Estimated by a model fitted to DFT

PtCoO2(0001) [R-3m]/YPt3(100) [Pm-3m]; ML-predicted r2SCAN+rVV10; ideal work of separation 4.9 J m-2
I41/amd TiO2(101) on Cmcm DyCl3(001); ML-predicted r2SCAN+rVV10; ideal work of separation 0.3 J m-2
I222 Ag2BaSnS4(100) on P-421m BaS3(101); ML-predicted r2SCAN+rVV10; ideal work of separation 0.6 J m-2
BeTe(110) [F-43m]/LaOBr(001) [P4/nmm]; ML-predicted r2SCAN+rVV10; ideal work of separation 0.2 J m-2